About these data: all values are estimated by a machine-learned model of the named method and are neither calculated nor measured. Some random noise has been added.

Our surrogate r2SCAN meta-GGA estimate of the segregation energy (best interface site versus semiconductor bulk, negative values favour pile-up) for one tungsten atom in an interstitial position at an interface site in the a-Hf0.5Zr0.5O1.45N0.36/Si(001) stack (remark: an idealized interface; a learned potential made the glass) is -0.5 eV.
The separation energy per unit area (after relaxation, impurity kept on the side that minimizes the energy) obtained with surrogate r2SCAN+rVV10 for an interface holding fluorine at an areal density of 12.8 nm^-2 between Tl(0001) and MgF2(101) (remark: this method failed a lab check: a work of adhesion's change between two substrates) is about 0.8 J/m².
Surrogate HSE06 hybrid DFT binding energy Eb (neutral defects, positive means attraction) for the (H(i)–Au(i)) defect complex in hexagonal La2O3: 3.57 eV.
As for a complex of a B-on-Ge substitution and a B-on-Si substitution (B_{Ge}–B_{Si}) in zinc-blende SiGe (modeled as an ordered alloy), the pairing energy for neutral pair from neutral constituents (positive = bound) with surrogate HSE06 hybrid DFT comes out at -0.3 eV.
Surrogate HSE06 hybrid DFT puts the trapping energy (energy released when the neutral cluster binds one more neutral interstitial) for the complex formed when the N_i defect joins a dopant-vacancy complex of composition Sb4V in diamond cubic Si at about 0.6 eV.
As for the vacancy-Cd pair (VO–CdCe) in fluorite CeO2, the complex binding energy for neutral defects (> 0 is attractive) with surrogate HSE06 hybrid DFT comes out at 2.8 eV.
If surrogate HSE06 hybrid DFT is used for the Cd_Si-Fe_Si associate in diamond cubic silicon, the resulting pair binding energy for neutral pair from neutral constituents (energy cost of separating the pair) is 0.2 eV.
